Sr2BrClF2 in P4mm
functional: ML-DFT (r2SCAN)
hole mass: 2.76 m_e

rhombohedral HgUSn<sub>2</sub>S<sub>6</sub> in R3
functional: ML-r²SCAN+rVV10
hole mass: 1.41 m_e

orthorhombic C<sub>9</sub>H<sub>11</sub>FCu<sub>2</sub>O<sub>10</sub> in Cmcm
functional: ML-r²SCAN+rVV10
hole mass: 9.3 m_e

NiFe3Ti4O12 in Im-3
functional: ML-r²SCAN+U
hole mass: 15.2 m_e